Estimated by a model fitted to DFT

| Compound | Theory | Remark | Work of separation [J/m²] |
|---|---|---|---|
| NbP(001)/Sr2ZnN2(001) interface | ML-estimated r2SCAN+rVV10 | this method failed a lab check: work of separation | 2.1 |
| ZnSb(010)/Ba3Nb2O8(01-12) interface | ML-estimated r2SCAN+rVV10 | - | 0.7 |
| ScPdSb(110)/SrAl4O7(001) interface | ML-estimated r2SCAN+rVV10 | - | 2.1 |
| interface between Tl(0001) and Al-terminated Ta2AlC(0001) | ML-estimated r2SCAN+rVV10 | this method has passed no lab check, and failed one on pairs that react | 1.5 |